Estimated by a model fitted to DFT

3C-SiC, vacant C site adjacent to a single Cu interstitial by ML-HSE06 → charge-neutral pair binding energy 2.63 eV
monoclinic HfO2, substitutional Re on the Hf sublattice paired with an Y atom occupying a Hf site by ML-HSE06 (remark: shallow levels aren't counted) → transition level above valence band (+2/+1) 2.09 eV
bulk hexagonal BN, O_N-K_i pair by ML-predicted HSE06 → charge-neutral pair binding energy 2.35 eV
alpha-Al2O3 (R-3c), Al_O-Cu_i pair by estimated HSE06 (remark: shallow levels aren't counted) → 0/-2 ionization level above the VBM 7.36 eV